Values estimated by a neural network for materials that may not exist (not calculations):

Calculations on the rhodium(100)/molybdenum disulfide monolayer junction with ML-r²SCAN+rVV10 with HSE06 band edges (remark: this method failed a lab check) yield an electron injection barrier of 0.89 eV.
With ML-r²SCAN+rVV10 with HSE06 band edges, we obtain for the molybdenum(111)/MoSSe monolayer (S side down) junction (remark: this method failed a lab check) an electron injection barrier of 0.70 eV.
With ML-r²SCAN+rVV10 with HSE06 band edges, we obtain for the gold(100)/platinum diselenide monolayer junction (remark: this method failed a lab check) an electron injection barrier of 0.86 eV.
With ML-r²SCAN+rVV10 with HSE06 band edges, we obtain for the cobalt disilicide (111)/phosphorene monolayer junction (remark: this method failed a lab check) an electron injection barrier of 0.56 eV.